# Properties predicted by machine learning for materials that may not exist

| Formula | Space group | Theory | Ionic dielectric constant |
|---|---|---|---|
| monoclinic Ag1 Ba1 S3 Sc1 | P2_1/m | ML-r²SCAN and r²SCAN+rVV10 | 10 |